Machine-learning estimates (not first-principles results).

Crystal & Space group & System & Method & Remark & Result \\
\hline
amorphous Co33Fe42B17Si8 & - & - & ML-r2SCAN meta-GGA & a learned potential made the glass & ρ 7.50 g/cm3 \\
ZnAlGeN$_3$ (101) surface & I$\bar{4}$2d & - & ML-r2SCAN meta-GGA & - & ionization potential 5.43 eV \\
Tl3Cr2PaS6 & C2/m & - & ML-r2SCAN meta-GGA & - & heat of formation -1.03 eV/atom \\
barium mercury oxide (Ba$_5$Hg$_3$O) & P4/mmm & (001) facet & ML-r2SCAN+rVV10 & - & vacuum work function 2.68 eV \\
CdTe(100)/BaSiF$_6$(11$\bar{2}$0) interface & - & - & ML-r2SCAN+rVV10 & this method failed a lab check & work of separation W$_{sep}$ 0.26 J/m^2 \\
Y$_3$Al/ZrO$_2$ interface, with 7 O/nm² at the interface & - & - & ML-r2SCAN meta-GGA & a learned potential made the glass; this method failed a lab check & WF_eff 3.50 eV \\
hafnium cobalt carbide (Hf$_4$CoC$_2$) & Cmcm & (010) facet & ML-r2SCAN meta-GGA & - & vacuum work function 3.66 eV \\
Fe14GeRh & R3m & - & ML-r2SCAN meta-GGA & - & plasma energy 4.40 eV \\
amorphous SiO2/HfO2 with an oxide layer of 50% Ge and 50% Y, at 3.6×10¹⁴ cations/cm² & - & - & ML-r2SCAN meta-GGA & a learned potential made the glass; this method failed a lab check; the HfO2 is largely crystalline & V$_{th}$ shift -0.190 V \\
Al$_8$Zn$_5$Ag$_{15}$Au$_{48}$ intermetallic & P3$_2$21 & - & ML-r2SCAN meta-GGA & - & heat of formation -0.17 eV/atom \\
TaSbH$_2$O$_4$ (100) surface & Pbcn & - & ML-r2SCAN+rVV10 & - & ionization potential 6.43 eV \\
amorphous indium-antimony-selenium-sulfur (20 at.% In, 13 at.% Sb, 28 at.% Se and 39 at.% S) & - & - & ML-r2SCAN meta-GGA & a learned potential made the glass & static relative permittivity 19.9 \\
strontium palladium hydride (Sr$_3$Pd$_4$H$_{12}$) & P4/mmm & (110) facet & ML-RPBE & - & N adsorption energy (RPBE) 0.92 eV \\
lanthanum vanadium oxide (LaVO$_4$) & I4$_1$/amd & (110) facet, from the bulk band edges & ML-r2SCAN meta-GGA & - & ionization potential 7.74 eV \\
AgSbF4 & P21/c & - & ML-HSE06 hybrid DFT & - & ion-clamped dielectric constant 2.74 \\
Sn & I4$_1$/amd & Zr as a dilute alloying solute & ML-r2SCAN meta-GGA & - & enthalpy of dissolution of the solute from its elemental form 0.24 eV \\
ZrTiO4 & P2/c & F on O's site, in the growth that favours it most & ML-r2SCAN with HSE06 band edges & further charges may be stable & defect formation energy at mid-gap -1.20 eV \\
ZnAs$_2$H$_{25}$C$_{17}$O$_9$ & P$\bar{1}$ & - & ML-r2SCAN+rVV10 & - & estimated band gap E$_g$ 3.17 eV \\
bismuth platinum holmium sulfide (Bi$_{24}$PtHo$_7$S$_{48}$) & P1 & (010) facet & ML-r2SCAN+rVV10 & - & specific surface energy 0.48 J/m^2 \\
4H-SiC(0001) contacted by V$_3$Si & - & - & ML-r2SCAN with HSE06 band edges & this method failed a lab check & electron Schottky barrier 0.93 eV \\
La2CGe & C2/m & - & ML-HSE06 hybrid DFT & - & estimated band gap E$_g$ 0.00 eV \\
Ag$_2$SiAsS$_4$ & P1 & - & ML-r2SCAN meta-GGA & - & estimated band gap E$_g$ 0.25 eV \\
Ag on Ga2AsP(001) & - & - & ML-r2SCAN meta-GGA & - & interfacial energy per unit area (γ$_{int}$) 0.97 J/m^2 \\
strontium magnesium oxide (SrMg$_3$O$_4$) & Cm & - & ML-r2SCAN meta-GGA & - & estimated band gap E$_g$ 2.97 eV \\
barium cadmium niobium oxide (Ba$_3$CdNb$_2$O$_9$) & P$\bar{3}$m1 & - & ML-DD-RSH-CAM with spin-orbit coupling & - & estimated band gap E$_g$ 5.56 eV \\
amorphous Ge22Sb7As10Te61 & - & - & an ML model of a learned potential & - & ρ 5.41 g/cm3 \\
junction between β-Al$_{0.5}$In$_{0.25}$Ga$_{1.25}$O$_3$ and β-(Al$_{0.375}$Ga$_{0.625}$)$_2$O$_3$, strained to β-Al$_{0.75}$Ga$_{1.25}$O$_3$ ($\bar{2}$01) & - & - & an ML model of a dielectric-dependent hybrid+SOC & this method failed a lab check & hole barrier from β-Al$_{0.5}$In$_{0.25}$Ga$_{1.25}$O$_3$ into β-Al$_{0.75}$Ga$_{1.25}$O$_3$ 0.34 eV \\
La$_2$RhFe intermetallic & R3m & (0001) facet & ML-RPBE & - & H adsorption energy (RPBE) -0.53 eV \\
CoHf$_2$Ga$_3$ intermetallic & P4/mmm & - & ML-r2SCAN meta-GGA & - & B$_0$ 132 GPa \\
V4Cr2GaNi5 & P4/mmm & - & ML-r2SCAN meta-GGA & - & intrinsic resistivity at 300 K 43.4 μΩ·cm \\
ZrPO4 & I41/a & - & ML-r2SCAN+U & - & hole effective mass 3.5 m₀ \\
Y$_2$In$_3$Cd$_3$ intermetallic & Cmce & neutral V$_\text{Cd}$, Cd-rich & ML-r2SCAN meta-GGA & - & formation energy E$_f$ 0.85 eV \\